ML-estimated thermal conductivity [Ta0.9Re0.1] = 41 W/(m K)